Surrogate-model predictions

Q: What does ML-estimated HSE06 hybrid DFT give for the W_Hf-Ni_Hf complex in o-hafnium oxide [Pca2₁]?
A: The binding energy (positive if they attract) (between neutral defects) is 4.19 eV.

Task: estimate the surrogate HSE06 hybrid DFT result for the Si_Zn-Cl_S complex in cubic zinc sulfide.
Answer: binding energy (positive if they attract) (between neutral defects) 0.66 eV

Task: estimate the ML-HSE06 hybrid DFT result for a Na interstitial defect next to a vanadium substitutional on Si in 4H-silicon carbide (remark: shallow levels aren't counted).
Answer: transition level above valence band (+1/0) 1.43 eV

Q: What does ML-estimated r2SCAN meta-GGA give for diffusion of O-site C via O vacancies in tetragonal zirconia [P4₂/nmc] (charge state 0)?
A: The migration barrier is 1.53 eV.

Q: What does surrogate HSE06 hybrid DFT give for Re on Sn's site next to interstitial Li in rutile SnO2 [P42/mnm]?
A: The binding energy (positive if they attract) (Fermi level at the conduction band's bottom) is -0.27 eV.

Q: What does ML-estimated HSE06 hybrid DFT give for the Si_Ga-Br_Sb complex in zincblende gallium antimonide [F4̄3m] (remark: shallow levels aren't counted)?
A: The transition level below conduction band (+1/-1) is 0.12 eV.

Task: estimate the surrogate HSE06 hybrid DFT result for the Mnᵢ-Sb_Si complex in diamond cubic silicon [Fd3̄m] (remark: shallow levels aren't counted).
Answer: transition level above valence band (+2/+1) 0.66 eV

Task: estimate the surrogate HSE06 hybrid DFT result for the Sb_Zr-Ca_Si complex in zirconium silicate [I4₁/amd].
Answer: binding energy (positive if they attract) (Ca_Si(+1) + Sb_Zr(+1) → Ca_Si–Sb_Zr(+2)) 0.34 eV

Task: estimate the surrogate HSE06 hybrid DFT result for the Mn_Cd-I_Te complex in cubic cadmium telluride (remark: shallow levels aren't counted).
Answer: transition level above valence band (+1/0) 0.87 eV

Task: estimate the surrogate HSE06 hybrid DFT result for Cl on O's site next to La on Zn's site in wurtzite ZnO [P63mc].
Answer: binding energy (positive if they attract) (Cl_O(+1) + La_Zn(+1) → Cl_O–La_Zn(+2)) -0.58 eV

Task: estimate the ML-predicted HSE06 hybrid DFT result for the Liᵢ-V_Al complex in α-alumina [R3̄c] (remark: shallow levels aren't counted).
Answer: transition level above valence band (0/-1) 1.29 eV

Q: What does estimated HSE06 hybrid DFT give for the Cᵢ-Ca_Al complex in wurtzite aluminum nitride [P6₃mc]?
A: The binding energy (positive if they attract) (Ca_Al(-1) + C_i(-2) → Ca_Al–C_i(-3)) is -0.44 eV.

Q: What does ML-predicted HSE06 hybrid DFT give for Br migration by the interstitial mechanism in TiO2 [I41/amd] (anatase, charge +3)?
A: The migration barrier is 1.32 eV.

Task: estimate the ML-predicted HSE06 hybrid DFT result for the S_O-Nb_La complex in A-type lanthanum oxide.
Answer: binding energy (positive if they attract) (Nb_La(+2) + S_O(+2) → Nb_La–S_O(+4)) 0.42 eV

Q: What does ML-predicted r2SCAN meta-GGA give for diffusion of O-site C via O vacancies in α-quartz germanium dioxide [P3₁21] (charge state +2)?
A: The migration barrier is 2.62 eV.

Task: estimate the ML-predicted HSE06 hybrid DFT result for the F_N-C_N complex in zincblende boron nitride (remark: shallow levels aren't counted).
Answer: transition level above valence band (0/-1) 4.61 eV